Crystal & Method & Remark & Threshold shift [V] \\
\hline
amorphous SiO$_{2}$/HfO$_{2}$ gate stack with 75% Sc–25% Sn oxide dipole layer & ML-r2SCAN meta-GGA & a learned potential made the glass; this method failed a lab check; the HfO2 is largely crystalline & -0.148 \\
amorphous SiO$_{2}$/HfO$_{2}$ gate stack with 75% Ta–25% Y oxide dipole layer & ML-r2SCAN meta-GGA & a learned potential made the glass; this method failed a lab check; the HfO2 is largely crystalline & -0.167 \\
amorphous SiO$_{2}$/HfO$_{2}$ gate stack with 50% B–50% Bi oxide dipole layer & ML-r2SCAN meta-GGA & a learned potential made the glass; this method failed a lab check; the HfO2 is largely crystalline & -0.603 \\
amorphous SiO$_{2}$/HfO$_{2}$ gate stack with 50% Mo–50% La oxide dipole layer & ML-r2SCAN meta-GGA & a learned potential made the glass; this method failed a lab check; the HfO2 is largely crystalline & -0.439 \\
amorphous SiO2/HfO2 with an oxide layer of 75% Ca and 25% Sm & ML-r2SCAN meta-GGA & a learned potential made the glass; this method failed a lab check; the HfO2 is largely crystalline & -0.793 \\
amorphous SiO$_{2}$/HfO$_{2}$ gate stack with 75% Ho–25% Ag oxide dipole layer & ML-r2SCAN meta-GGA & a learned potential made the glass; this method failed a lab check; the HfO2 is largely crystalline & -0.659 \\
amorphous SiO$_{2}$/HfO$_{2}$ gate stack with 50% Be–50% Y oxide dipole layer & ML-r2SCAN meta-GGA & a learned potential made the glass; this method failed a lab check; the HfO2 is largely crystalline & -0.192 \\
amorphous SiO$_{2}$/HfO$_{2}$ gate stack with 50% In–50% Nb oxide dipole layer & ML-r2SCAN meta-GGA & a learned potential made the glass; this method failed a lab check; the HfO2 is largely crystalline & -0.139 \\
amorphous SiO$_{2}$/HfO$_{2}$ interface with 10.9×10¹⁴ cations per cm² (50% Sr, 50% Zr) added as an oxide layer & ML-r2SCAN meta-GGA & a learned potential made the glass; this method failed a lab check; the HfO2 is largely crystalline & -0.695 \\
amorphous SiO2/HfO2 with an oxide layer of 75% Ti and 25% Ce & ML-r2SCAN meta-GGA & a learned potential made the glass; this method failed a lab check; the HfO2 is largely crystalline & -0.299 \\
amorphous SiO$_{2}$/HfO$_{2}$ gate stack with 75% Mg–25% Ta oxide dipole layer & ML-r2SCAN meta-GGA & a learned potential made the glass; this method failed a lab check; the HfO2 is largely crystalline & -0.256 \\
amorphous SiO$_{2}$/HfO$_{2}$ gate stack with 50% Po–50% Ra oxide dipole layer & ML-r2SCAN meta-GGA & a learned potential made the glass; this method failed a lab check; the HfO2 is largely crystalline & -1.317 \\
amorphous SiO$_{2}$/HfO$_{2}$ gate stack with 50% In–50% Ti oxide dipole layer & ML-r2SCAN meta-GGA & a learned potential made the glass; this method failed a lab check; the HfO2 is largely crystalline & -0.092 \\
amorphous SiO$_{2}$/HfO$_{2}$ gate stack with 75% C–25% Na oxide dipole layer & ML-r2SCAN meta-GGA & a learned potential made the glass; this method failed a lab check; the HfO2 is largely crystalline & -1.117 \\
amorphous SiO$_{2}$/HfO$_{2}$ gate stack with 75% Zr–25% Ba oxide dipole layer & ML-r2SCAN meta-GGA & a learned potential made the glass; this method failed a lab check; the HfO2 is largely crystalline & -0.530 \\
amorphous SiO$_{2}$/HfO$_{2}$ gate stack with 75% U–25% Ti oxide dipole layer & ML-r2SCAN meta-GGA & a learned potential made the glass; this method failed a lab check; the HfO2 is largely crystalline & -0.231 \\
amorphous SiO$_{2}$/HfO$_{2}$ gate stack with 50% Dy–50% Y oxide dipole layer & ML-r2SCAN meta-GGA & a learned potential made the glass; this method failed a lab check; the HfO2 is largely crystalline & -0.390 \\
amorphous SiO$_{2}$/HfO$_{2}$ gate stack with 75% Dy–25% Y oxide dipole layer & ML-r2SCAN meta-GGA & a learned potential made the glass; this method failed a lab check; the HfO2 is largely crystalline & -0.388 \\
amorphous SiO$_{2}$/HfO$_{2}$ gate stack with 50% Sc–50% Sn oxide dipole layer & ML-r2SCAN meta-GGA & a learned potential made the glass; this method failed a lab check; the HfO2 is largely crystalline & -0.100 \\
amorphous SiO$_{2}$/HfO$_{2}$ gate stack with 50% In–50% Sr oxide dipole layer & ML-r2SCAN meta-GGA & a learned potential made the glass; this method failed a lab check; the HfO2 is largely crystalline & -0.776 \\
amorphous SiO$_{2}$/HfO$_{2}$ gate stack with 75% Pa–25% Zr oxide dipole layer & ML-r2SCAN meta-GGA & a learned potential made the glass; this method failed a lab check; the HfO2 is largely crystalline & -0.163 \\
amorphous SiO$_{2}$/HfO$_{2}$ interface with 3.6×10¹⁴ cations per cm² (50% Gd, 50% Sc) added as an oxide layer & ML-r2SCAN meta-GGA & a learned potential made the glass; this method failed a lab check; the HfO2 is largely crystalline & -0.297 \\
amorphous SiO$_{2}$/HfO$_{2}$ interface with 10.9×10¹⁴ cations per cm² (50% Ac, 50% Ti) added as an oxide layer & ML-r2SCAN meta-GGA & a learned potential made the glass; this method failed a lab check; the HfO2 is largely crystalline & -0.376 \\
amorphous SiO$_{2}$/HfO$_{2}$ gate stack with 75% Ti–25% Lu oxide dipole layer & ML-r2SCAN meta-GGA & a learned potential made the glass; this method failed a lab check; the HfO2 is largely crystalline & -0.063 \\
amorphous SiO2/HfO2 with an oxide layer of 75% Nd and 25% Yb & ML-r2SCAN meta-GGA & a learned potential made the glass; this method failed a lab check; the HfO2 is largely crystalline & -0.506 \\
amorphous SiO2/HfO2 with an oxide layer of 50% Ca and 50% W & ML-r2SCAN meta-GGA & a learned potential made the glass; this method failed a lab check; the HfO2 is largely crystalline & -0.493 \\
amorphous SiO$_{2}$/HfO$_{2}$ gate stack with 75% Ag–25% Ga oxide dipole layer & ML-r2SCAN meta-GGA & a learned potential made the glass; this method failed a lab check; the HfO2 is largely crystalline & -0.795 \\
amorphous SiO$_{2}$/HfO$_{2}$ gate stack with 75% Sm–25% Sr oxide dipole layer & ML-r2SCAN meta-GGA & a learned potential made the glass; this method failed a lab check; the HfO2 is largely crystalline & -0.714 \\
amorphous SiO$_{2}$/HfO$_{2}$ gate stack with 50% Ho–50% Sn oxide dipole layer & ML-r2SCAN meta-GGA & a learned potential made the glass; this method failed a lab check; the HfO2 is largely crystalline & -0.182 \\
amorphous SiO$_{2}$/HfO$_{2}$ gate stack with 75% Eu–25% La oxide dipole layer & ML-r2SCAN meta-GGA & a learned potential made the glass; this method failed a lab check; the HfO2 is largely crystalline & -0.465 \\
amorphous SiO$_{2}$/HfO$_{2}$ interface with 10.9×10¹⁴ cations per cm² (50% Be, 50% Ho) added as an oxide layer & ML-r2SCAN meta-GGA & a learned potential made the glass; this method failed a lab check; the HfO2 is largely crystalline & -0.183 \\
amorphous SiO$_{2}$/HfO$_{2}$ gate stack with 50% Ge–50% Dy oxide dipole layer & ML-r2SCAN meta-GGA & a learned potential made the glass; this method failed a lab check; the HfO2 is largely crystalline & -0.198 \\